Approximate values: calculated results with some random noise added.

Checked the approximate r2SCAN with HSE06 band edges electron barrier for the ZnO (0001)–TiB2 interface (remark: this method failed its lab check) and got -0.7 eV.
In this work, the shift of the electron barrier for the indium dopant replacing silicon at site 1 of atomic plane 5 (coordinated by 4 Si) at the interface between silicon and amorphous Ti0.50Si0.50, sample 10 at the approximate r2SCAN (VASP, relaxed) level is about 1.1 eV.
With approximate r²SCAN, the lowest energy found relative to the nearest pair (charge -2, 4.5 Å apart) for the (B_Ga + Li_Ga) complex in α-GaN is about 0.0 eV.
Going by approximate HSE, the metastable transition level below conduction band (+1/0) for Sr_Zr in monoclinic ZrO2 (P21/c, #14) (remark: the host may rearrange around Sr_Zr(0)) should be about 4.4 eV.
Evaluating the migration barrier (along [0 1 0]) for diffusion of interstitial Zn in Al2O3 (C2/m, #12, θ-phase, 2+ charge state) with approximate HSE gives 0.90 eV.
With exchange and correlation described by approximate HSE, the energy relative to the main interface site (as an interstitial, in the interface) for Br in an interfacial interstitial site of the Ge-on-Si(110) heterostructure (1.59·10¹⁴ at./cm²) (remark: another sort of site lies lower) is about -0.03 eV.
For the (F_O + Ti_Hf) complex in HfZrO4 (Pc, #7, ordered arrangement of the alloy atoms), approximate r²SCAN gives the binding energy (positive if they attract) (F_O(+1) + Ti_Hf(0) → F_O–Ti_Hf(+1)) as 0.24 eV.
In the approximate HSE06 + spin-orbit coupling description of In0.125Al0.875N/Al0.25Ga0.75N on ZnO(0001), the electron barrier from the first layer into the second is -0.3 eV.
The table lists the approximate HSE migration barrier (along [0 0 1]) for diffusion of interstitial Zn in GeO2 (P42/mnm, #136, rutile, 2+ charge state) as about 0.20 eV.
The approximate r²SCAN functional places the segregation energy at the deepest site for the Pd(Ir) alloy at 400 K at -0.3 eV.
The approximate r²SCAN value of the segregation energy (from the interior of Si) for Sb_Ge or Sb_Si at the Ge/Si(001) interface (0.84·10¹⁴ at./cm²) is about 0.08 eV.
The approximate HSE value of the metastable transition level above valence band (+1/0) for the (Vac_In + Vac_O) complex in InGaZnO4 (P2/m, #10, ordered arrangement of the alloy atoms) is about 0.31 eV.
The approximate HSE result for the metastable transition level below conduction band (+2/+1) of the (N_O + N_O) complex in argutite (GeO2) is about 2.56 eV.
For the (Al_Si + Vac_C) complex in β-SiC, the binding energy (positive if they attract) (Al_Si(-1) + v_C(+1) → Al_Si–v_C(0)) at the approximate r²SCAN level of theory is about 0.9 eV.
